Approximate values from a learned model (not calculations).

At the ML-r2SCAN meta-GGA level, Mg$_{2}$Si$_{2}$B$_{4}$N$_{2}$O$_{9}$ in Pbcn (temperature: 300) shows a mean lattice thermal conductivity with one isotope of each element at 300 K by the Boltzmann equation in r2SCAN of 13.0 W/(m K).
At the ML-r2SCAN+rVV10 with HSE06 band edges level, In(101) bonded to KCl(001) (rock salt structure) shows an electron barrier of 2.68 eV.
According to ML-r2SCAN with HSE06 band edges, the interface between Lu$_{3}$Si$_{5}$ and AlP(001) (remark: this method failed a lab check) has an electron barrier of 0.29 eV.
According to ML-r2SCAN+rVV10, CoC$_{2}$N$_{2}$Te$_{2}$ (2L) (remark: this method failed a lab check) has a work of separation of 0.247 J/m².
At the ML-r2SCAN meta-GGA level, Mg2Pb5Sn3 in P4/mmm shows a predicted band gap of 0.00 eV.
According to ML-r2SCAN, from the Fermi surface, Ta$_{2}$Co$_{3}$Ge$_{2}$ in R3m has a mean plasma frequency of 1.75 eV.
At the ML-GGA-PBEsol level, Sc$_{2}$NbB$_{5}$ in Pmma shows a predicted band gap of 0.00 eV.
At the ML-r2SCAN meta-GGA level, Cd in Al at 650 K shows a free energy of segregation to grain boundaries of -0.37 eV.
According to ML-r2SCAN meta-GGA, TiNb3Ir4 in P4/mmm has an energy of formation of -0.68 eV per atom.
According to ML-r2SCAN+rVV10, a-Y–Hf–Si–O–N (28.4 at.% Y, 7.4 at.% Hf, 3.1 at.% Si, 56.2 at.% O and 4.9 at.% N) (remark: a learned potential made the glass) has a density of 5.82 g/cm³.
At the ML-r2SCAN meta-GGA level, Ca6PN2Br3 in C2/m shows an energy of formation of -1.67 eV per atom.
At the ML-r2SCAN+D4 level, Na$_{4}$MgCl$_{6}$ (11$\bar{2}$0) in R$\bar{3}$c shows a surface energy of 0.29 J/m².